ScHf$_{2}$As$_{3}$ (space group P$\bar{3}$m1, No. 164) was studied in ML-r2SCAN, where its ρ equals 8.7 g/cm^3. CsNa2ScIn4Br13 (space group P-3, trigonal) was studied in ML-r2SCAN+rVV10, where its c-axis electron effective mass equals 4 m_e.